Approximate values: calculated results with some random noise added.

Method: approximate r²SCAN; property: binding energy of the complex for O$_\text{N}^{+}$ + H$_\text{i}^{+}$ → (O$_\text{N}$–H$_\text{i}$)$^{2+}$ (energy released on pairing); structure: antisite O on the N sublattice paired with an interstitial H atom in sinoite (disilicon dinitride oxide) (remark: O_N–H_i(+2) is lower with its parts further apart); value: about -0.85 eV.
Modelling substitutional Y on the La site paired with an O self-interstitial in hexagonal lanthanum oxide (P$\bar{3}$m1) with approximate PBE0, one finds that the binding energy of the complex for Y$_\text{La}^{0}$ + O$_\text{i}^{0}$ → (Y$_\text{La}$–O$_\text{i}$)$^{0}$ (energy released on pairing) is about 0.21 eV.
If approximate PBE0 is used for substitutional C on the O site paired with substitutional Ti on the Ga site in monoclinic gallium oxide, the resulting binding energy of the complex for C$_\text{O}^{0}$ + Ti$_\text{Ga}^{+}$ → (C$_\text{O}$–Ti$_\text{Ga}$)$^{+}$ (energy released on pairing) is -0.19 eV.
What does approximate PBE0 give for the binding energy of the complex for C$_\text{O}^{-}$ + Si$_\text{Al}^{+}$ → (C$_\text{O}$–Si$_\text{Al}$)$^{0}$ (energy released on pairing) of substitutional C on the O site paired with substitutional Si on the Al site in α-alumina? 1.38 eV.
Method: approximate HSE; property: binding energy of the complex for E$_F$ at midgap (energy released on pairing); structure: Be on B's site next to interstitial H in h-BN (P63/mmc); value: about 1.67 eV.
Evaluating the binding energy of the complex for Li$_\text{Mg}^{0}$ + V$_\text{Mg}^{+}$ → (Li$_\text{Mg}$–V$_\text{Mg}$)$^{+}$ (energy released on pairing) for substitutional Li on the Mg site paired with a Mg vacancy in periclase (magnesium oxide) (remark: the host may rearrange around Li_Mg–v_Mg(+1)) with approximate HSE gives 1.26 eV.
The approximate HSE number for the binding energy of the complex for Al$_\text{Si}^{-}$ + C$_\text{i}^{+}$ + h⁺ → (Al$_\text{Si}$–C$_\text{i}$)$^{+}$ (energy released on pairing) of substitutional Al paired with an interstitial C atom in diamond cubic silicon (remark: Al_Si–C_i(+1) can rearrange into a lower defect; Al_Si–C_i can rearrange into a lower defect) is about 1.33 eV.
The approximate r²SCAN number for the binding energy of the complex for C$_\text{O}^{6+}$ + Mg$_\text{Hf}^{2-}$ → (C$_\text{O}$–Mg$_\text{Hf}$)$^{4+}$ (energy released on pairing) of C on O's site next to Mg on Hf's site in HfZrO4 (Pc, an ordered alloy) (remark: the host may rearrange around C_O–Mg_Hf(+4); C_O–Mg_Hf(+4) may not be converged; the host may rearrange around C_O(+6); C_O(+6) may not be converged) is about 3.04 eV.
In the approximate HSE description of substitutional Sc on the Hf site paired with an O vacancy in monoclinic ordered Hf$_{0.5}$Zr$_{0.5}$O$_2$ (Pc, alloy with ordered site occupancy), the binding energy of the complex for Sc$_\text{Hf}^{-}$ + V$_\text{O}^{2-}$ → (Sc$_\text{Hf}$–V$_\text{O}$)$^{3-}$ (energy released on pairing) is about -0.11 eV.
At the approximate PBE0 level, the binding energy of the complex for Ga$_\text{Hf}^{-}$ + Ta$_\text{Hf}^{+}$ → (Ga$_\text{Hf}$–Ta$_\text{Hf}$)$^{0}$ (energy released on pairing) for substitutional Ga on the Hf site paired with substitutional Ta on the Hf site in monoclinic ordered Hf$_{0.5}$Zr$_{0.5}$O$_2$ (Pc, alloy with ordered site occupancy) is about 0.2 eV.
If you need the binding energy of the complex for F$_\text{O}^{+}$ + V$_\text{Hf}^{2-}$ → (F$_\text{O}$–V$_\text{Hf}$)$^{-}$ (energy released on pairing) for substitutional F on the O site paired with a Hf vacancy in zircon-type hafnium silicate, approximate r²SCAN gives about 1.72 eV.
[approximate HSE] The binding energy of the complex for O$_\text{N}^{0}$ + O$_\text{N}^{0}$ → (O$_\text{N}$–O$_\text{N}$)$^{0}$ (energy released on pairing) for substitutional O on the N site paired with substitutional O on the N site in hexagonal boron nitride is 1.79 eV.
The binding energy of the complex for F$_\text{O}^{+}$ + La$_\text{Hf}^{0}$ → (F$_\text{O}$–La$_\text{Hf}$)$^{+}$ (energy released on pairing) obtained with approximate HSE for substitutional F on the O site paired with substitutional La on the Hf site in monoclinic ordered Hf$_{0.5}$Zr$_{0.5}$O$_2$ (Pc, alloy with ordered site occupancy) is about 0.30 eV.
The approximate r²SCAN binding energy of the complex for Li$_\text{Al}^{2-}$ + Si$_\text{Al}^{+}$ → (Li$_\text{Al}$–Si$_\text{Al}$)$^{-}$ (energy released on pairing) for substitutional Li on the Al site paired with substitutional Si on the Al site in wurtzite aluminum nitride is 1.54 eV.
The approximate PBE0 binding energy of the complex for Al$_\text{Hf}^{-}$ + Y$_\text{Zr}^{-}$ → (Al$_\text{Hf}$–Y$_\text{Zr}$)$^{2-}$ (energy released on pairing) for substitutional Al on the Hf site paired with substitutional Y on the Zr site in monoclinic ordered Hf$_{0.5}$Zr$_{0.5}$O$_2$ (Pc, alloy with ordered site occupancy) is about -0.05 eV.
